These calculated values have been blurred a little, so none is exact

Crystal, Space group, System, Method, Result
4H-SiC, P63mc, single O interstitial adjacent to an extra C atom between lattice sites, approximate HSE06, +2/+1 thermodynamic level below the CBM 1.68 eV
monoclinic ZrO2, P21/c, Sc_Zr-V_O pair, approximate HSE06, (+2/+1) level measured from the valence band maximum 0.02 eV